| crystal | space group | method | relative change in magnetic moment per unit volumetric strain, (dM/M)/(dV/V) |
|---|---|---|---|
| W₅CoB₁₈ | P3m1, trigonal | ML-r²SCAN | 3.30 |
| V3Co2Al3 | R3m | ML-r²SCAN | 4.78 |
| CoIrGa₂ | P4/mmm, tetragonal | ML-r²SCAN | 2.10 |
| CrAg₃Ir₄ | I4/mmm, tetragonal | ML-r²SCAN | 1.78 |
| Sc₂FeSi | Immm, orthorhombic | ML-r²SCAN | 1.15 |
| NbAgRu₂Rh₂Au₂ | P4/mmm, tetragonal | ML-r²SCAN | 5.19 |
| Ca₃MgNi₈ | R3m, rhombohedral | ML-r²SCAN | 3.14 |
| V3FeCuP2O12 | P1 | ML-r²SCAN+U | 0.09 |
| FeIn₂Se₄ (iron diindium tetraselenide) | Fd-3m, cubic | ML-r²SCAN | 0.14 |
| Ba₂CuSbO₆ | P-3m1, trigonal | ML-r²SCAN+U | 0.18 |
| Cu₃MnO₄ | Cc, monoclinic | ML-r²SCAN+U | 0.23 |
| SrNi4Ga2 | I4/mcm | ML-r²SCAN | 5.52 |
| Hg₂Mn₃ScS₈ | P1, triclinic | ML-r²SCAN | 0.28 |
| Ti₄NiBiO₂ | P-6m2, hexagonal | ML-r²SCAN | 5.00 |
| Ni2Rh5Pt | I4/mmm | ML-r²SCAN | 1.32 |
| Ba₁₆Mn₈O₂₅ | P2, monoclinic | ML-r²SCAN+U | 0.16 |